Machine-learning estimates, not calculations

Crystal	Functional	Remark	Work of separation (WoS) [J/m^2]
film of VTc(110) on ZrSi(001)	estimated r2SCAN+rVV10	-	4.07
film of VRh3(110) on Cu2ZnSnS4(100)	estimated r2SCAN+rVV10	this method failed a lab check: work of separation	2.67